Surrogate-model predictions

Compound  Space group  System  Theory  Remark  Result
4H-silicon carbide  P63mc  F in an interstitial position next to Mn on the C site  ML-estimated HSE06 hybrid DFT  shallow levels aren't counted  trap level Et − Ev (+2/+1) 0.88 eV
AlN  -  (Sr_Al + Zr_Al) complex  ML-estimated HSE06 hybrid DFT  shallow levels aren't counted  trap level Et − Ev (0/-1) 5.05 eV
monoclinic ZrO2  P21/c  B on Zr's site next to B on Zr's site  surrogate HSE06 hybrid DFT  shallow levels aren't counted  trap level Et − Ev (+2/+1) 0.98 eV
monoclinic HfO₂  -  (Te_O + Feᵢ) complex  ML-estimated HSE06 hybrid DFT  shallow levels aren't counted  trap level Et − Ev (0/-1) 5.27 eV
InGaZnO₄  P2/m  (Sc_In + V_In) complex, long-range-ordered alloy  ML-predicted HSE06 hybrid DFT  shallow levels aren't counted  trap level Et − Ev (0/-2) 1.34 eV
cubic Y2O3  Ia-3  As on O's site next to Zn on Y's site  ML-HSE06 hybrid DFT  shallow levels aren't counted  trap level Et − Ev (+2/+1) 2.44 eV
monoclinic Ga₂O₃  -  (Fe_Ga + Ti_Ga) complex  ML-predicted HSE06 hybrid DFT  shallow levels aren't counted  trap level Et − Ev (+2/+1) 0.35 eV
ordered Hf₀.₅Zr₀.₅O₂  Pc  (P_Zr + Se_O) complex, long-range-ordered alloy  ML-HSE06 hybrid DFT  shallow levels aren't counted  trap level Et − Ev (-3/-5) 5.54 eV
GaN  -  (In_Ga + V_N) complex  estimated HSE06 hybrid DFT  shallow levels aren't counted  trap level Et − Ev (0/-1) 3.19 eV
rutile SnO2  P42/mnm  Mg on Sn's site next to Nb on Sn's site  surrogate HSE06 hybrid DFT  shallow levels aren't counted  trap level Et − Ev (0/-1) 0.82 eV
alpha-Al₂O₃  R3̄c  (F_O + P_Al) complex  surrogate HSE06 hybrid DFT  shallow levels aren't counted  trap level Et − Ev (-1/-3) 6.76 eV
GaAs  -  (As_Ga + V_As) complex  ML-predicted HSE06 hybrid DFT  shallow levels aren't counted  trap level Et − Ev (0/-1) 0.93 eV
BN  F-43m  F on N's site next to Sn on B's site  surrogate HSE06 hybrid DFT  shallow levels aren't counted  trap level Et − Ev (-1/-2) 5.67 eV
rhombohedral perovskite LaAlO₃  -  (N_O + Zr_Al) complex  ML-estimated HSE06 hybrid DFT  shallow levels aren't counted  trap level Et − Ev (+5/+4) 0.37 eV
beta-Si₃N₄  -  (Be_Si + V_N) complex  ML-predicted HSE06 hybrid DFT  shallow levels aren't counted  trap level Et − Ev (-1/-2) 4.85 eV
Ge  -  (S_Ge + Crᵢ) complex  ML-estimated HSE06 hybrid DFT  shallow levels aren't counted  trap level Et − Ev (+1/0) 0.59 eV